Properties predicted by machine learning for possibly hypothetical materials.

| Compound | Method | Remark | Static dielectric constant |
|---|---|---|---|
| non-crystalline Ti12P28C30H30 (ρ = 2.450 g/cm³) | ML-r2SCAN meta-GGA | a learned potential made the glass | 13.9 |